Output of a DFT surrogate for possibly hypothetical materials.

[ML-r2SCAN] As4B3Ba2N3Sr2Zn2 in P-1, No. 2, neutral N vacancy defect, N-rich: ΔEf = 6.27 eV
[ML-r2SCAN+rVV10] amorphous 68.1Al2O3-21.8SiO2-10.1TiO2 (mol%) (remark: a learned potential made the glass): ΔEf = -3.18 eV per atom